Estimates, from a fitted model

For each compound: ML-estimated E_g [electron-volts]; ML-estimated thermal conductivity [W/(m K)]; ML-estimated heat of formation [eV/at.]; ML-estimated static dielectric constant
CsSn0.6Ge0.4Br3 = 1.93 0.434 -1.33 20.1
TbV2Bi0.75Pr0.25O8 = 2.72 2.44 -2.70 19.6
Cs3TlCl6 (cesium thallium chloride) = 3.36 0.53 -1.75 7.6
GaCuIn2S4 (gallium copper indium sulfide) = 1.64 1.99 -0.69 11.5
Mn0.7Zn0.3GeN2 = 2.64 8.5 -0.40 11.2
InN5O14 = 4.02 1.81 -0.40 4.89
Fe0.8Ga0.2N (iron gallium nitride) (P63mc, No. 186) = 0.77 22.8 -0.23 19.6
Li3AlSbP = 1.68 3.82 -0.70 13.5
Rb2NaFeCl6 (rubidium sodium iron chloride) (Fm-3m, No. 225) = 2.22 1.20 -1.81 7.5
SmGaO3 (samarium gallium oxide) = 4.94 6.1 -3.09 19.6
Ca0.01Cd0.99CO3 (R-3c, No. 167) = 4.82 3.39 -1.58 9.7
Ca3Ti2O5F4 = 3.57 2.27 -3.66 33.7
Te0.98S0.02 = 0.39 1.59 -0.02 39.8
BeCaS4Sn = 2.65 1.60 -1.22 10.5
ZnCd3(SeCl2)2 = 2.85 0.91 -1.12 8.9
CsTl0.9Cl2.75F0.25 = 2.50 0.421 -1.56 10.5